{"compound": "CoInZrS3", "space_group": "No. 99", "system": "at 300 kelvin", "method": "ML-r2SCAN+rVV10", "isotopically pure lattice thermal conductivity [W/(m K)]": 1.4}
{"compound": "Lu2Te9Mo9Se12", "space_group": "P-1", "method": "ML-r2SCAN+rVV10", "mean lattice thermal conductivity with one isotope of each element at 300 K by the Boltzmann equation in r2SCAN [W/(m K)]": 7}
{"compound": "Cs3Si2Sn9As11", "space_group": "No. 43", "method": "ML-r²SCAN", "mean lattice thermal conductivity with one isotope of each element at 300 K by the Boltzmann equation in r2SCAN [W/(m K)]": 0.4}
{"compound": "RbCsHfTe3", "space_group": "P21/m", "method": "ML-r2SCAN+rVV10", "mean lattice thermal conductivity with one isotope of each element at 300 K by the Boltzmann equation in r2SCAN [W/(m K)]": 0.5}